Approximate values from a learned model for possibly hypothetical materials.

When Mo7B2 [P-4m2] is calculated with ML-DFT-r2SCAN, the imaginary part of the interband dielectric function at 0.5 eV is 124.